Calculated results with some random noise added

According to approximate HSE06, C on the O sublattice and F substituting for O on neighbouring sites in HfZrO4 in Pc (an ordered alloy) (remark: the host may rearrange around C_O–F_O(+5); the host may rearrange around C_O(+4)) has a binding energy (positive if they attract) (C_O(+4) + F_O(+1) → C_O–F_O(+5)) of 0.16 eV.
According to approximate HSE06, the La_Hf-N_O complex in ferroelectric orthorhombic HfO2 has a binding energy (positive if they attract) (between neutral defects) of 1.7 eV.
According to approximate HSE06, a complex of substitutional C on the Al sublattice and a Cl atom occupying an O site in α-Al2O3 (remark: C_Al–Cl_O(-3) has rearranged away from the named sites; C_Al–Cl_O can rearrange into a lower defect; the host may rearrange around C_Al(-3)) has a complex binding energy, C_Al(-3) + Cl_O(+1) + e⁻ → C_Al–Cl_O(-3) of 4.9 eV.
According to approximate HSE06, a missing W atom next to a H atom at an interstitial site in 2H-WSe2 has a 0/-1 thermodynamic level below the CBM of 1.11 eV.
At the approximate HSE06 level, the Cl_C-H_i pair in 4H-SiC in P63mc (remark: Cl_C–H_i(+4) may not be converged) shows a transition level above valence band (+4/+2) of -0.24 eV.
According to approximate HSE06, the Au_Si-B_Si complex in silicon has a binding energy (positive if they attract) (Au_Si(0) + B_Si(-1) → Au_Si–B_Si(-1)) of 0.2 eV.
According to approximate r2SCAN, the Nb_Ti–V_Ti complex in rock-salt TiC (remark: The search reached its limit of time before it had tried every likely hop, so a lower path is likelier than usual; The C atoms round a vacancy of Ti can bond to each other in many ways, of which a search meets only some) has a kinetic barrier to long-range diffusion (in all three dimensions) of 7.25 eV.
At the approximate HSE06 level, Al at a site normally held by Ge in the first coordination shell of a vacancy left by a missing O atom in alpha-quartz GeO2 in P3121 shows a binding energy associated with Al_Ge(-1) + v_O(0) → Al_Ge–v_O(-1) of -0.88 eV.
According to approximate HSE06, the O_N-Si_Al complex in 2H-AlN has a transition level for 0/-1 relative to the VBM of 5 eV.
According to approximate r2SCAN, Cl on interstitial sites with charge -1 in bulk 2H-MoS2 (remark: r2SCAN's barrier changed by -0.26 eV from the smaller supercell to the larger, so it may not be converged in the cell's size) has a migration enthalpy (within the (0 0 1) plane) of 1.55 eV.
At the approximate HSE06 level, P on N's site next to a vacancy of Ga in wurtzite GaN in P63mc (remark: P_N–v_Ga can rearrange into a lower defect) shows a binding energy (positive if they attract) (P_N(0) + v_Ga(-2) → P_N–v_Ga(-2)) of 1.59 eV.
According to approximate HSE06, one Cl atom in place of a host O atom with the Ca_Zr substitutional defect as its nearest neighbour in monoclinic ZrO2 has a pair binding energy for a Fermi level at mid-gap of 0.85 eV.
At the approximate r2SCAN level, O atom at an interstitial site, q = -2 in CdTe in F-43m (zinc-blende) (remark: The lowest form's or the saddle's largest moves, in the smaller cell and then in HSE06, add up to over 0.8 Å, so HSE06's value is less sure) shows a migration barrier (in all three dimensions) of 1.44 eV.
According to approximate r2SCAN, interstitial S in charge state 0 in zinc-blende GaAs has a kinetic barrier to long-range diffusion (in all three dimensions) of 0.58 eV.
At the approximate HSE06 level, La migration by the interstitial mechanism in InGaZnO4 in P2/m (ordered crystalline, charge +3) (remark: In r2SCAN another form that isn't compact lies up to 0.5 eV below the one that the barrier counts from) shows a diffusion barrier (along [0 1 0]) of 2.26 eV.
At the approximate r2SCAN level, O migration by the interstitial mechanism in Ag in Fm-3m (fcc) shows a diffusion barrier (in all three dimensions) of 0.7 eV.
According to approximate HSE06, F on the O sublattice and a vacant Al site on neighbouring sites in rhombohedral LaAlO3 in R-3c (remark: the host may rearrange around F_O–v_Al(+1)) has a +1/-2 charge-state transition energy above the VBM of 1.37 eV.
At the approximate HSE06 level, N on P's site next to Sn on In's site in zinc-blende InP in F-43m shows a binding energy of the complex formed via N_P(0) + Sn_In(+1) → N_P–Sn_In(+1) of 0.07 eV.
According to approximate HSE06, migration of interstitial Al in SiO2 in P3221 (α-quartz, charge +1) has an activation energy for migration (along [0 0 1]) of 1.1 eV.
According to approximate r2SCAN, interstitial Be atoms with charge +2 in MgO in Fm-3m (rock-salt) has a kinetic barrier to long-range diffusion (in all three dimensions) of 2.51 eV.
According to approximate r2SCAN, diffusing Cu interstitials in charge state +2 in In2O3 in Ia-3 (bixbyite, unpaired electrons: 1) has a long-range migration barrier (in all three dimensions) of 0.02 eV.
According to approximate HSE06, Be on C's site next to a vacancy of C in diamond has a charge-neutral pair binding energy of 5.46 eV.
According to approximate HSE06, N on the O site beside a F_O substitution in wurtzite ZnO has a reaction energy gain for F_O(+1) + N_O(-1) → F_O–N_O(0) of 0.52 eV.
At the approximate r2SCAN level, diffusing Na interstitials with charge +1 in SrTiO3 (tetragonal) shows a rate-limiting migration barrier (in all three dimensions) of 0.89 eV.
According to approximate HSE06, Sn migration by the interstitial mechanism in ZnTe in F-43m (zinc-blende, charge +2) has a migration barrier (in all three dimensions) of 0.72 eV.
According to approximate r2SCAN, Sb interstitial in the +5 charge state in anatase TiO2 (remark: In r2SCAN a form with the displaced host atom further from the guest, or the host further rearranged, lies up to 0.4 eV below the lowest compact form) has a rate-limiting migration barrier (in all three dimensions) of 1.7 eV.
According to approximate HSE06, In in place of one Ge atom next to N in place of one Ge atom in germanium has a transition level below conduction band (0/-1) of 0.13 eV.
According to approximate HSE06, interstitially diffusing Pd with charge 0 in ZrSiO4 in I41/amd (zircon-type) has a migration barrier (along [0 0 1]) of 0.26 eV.
According to approximate HSE06, the N vacancy with the C-on-N substitution as its nearest neighbour in cubic BN (remark: C_N–v_N can rearrange into a lower defect) has a E(0/-1) − E_VBM of 5.08 eV.
At the approximate r2SCAN level, vacancy-assisted Re on Ta sites (with V_Ta) in Ta in Im-3m (bcc) shows an activation energy for migration (in all three dimensions) of 2.38 eV.
According to approximate HSE06, Y on Ca's site next to interstitial H in fluorite CaF2 (remark: Y_Ca–H_i(+2) is lower with its parts further apart) has an association energy for Y_Ca(+1) + H_i(+1) → Y_Ca–H_i(+2) of -0.67 eV.
According to approximate HSE06, a complex of Hf occupying one Ga site and Hf on the Ga sublattice at nearest-neighbour separation in β-Ga2O3 has a neutral binding energy of 0.18 eV.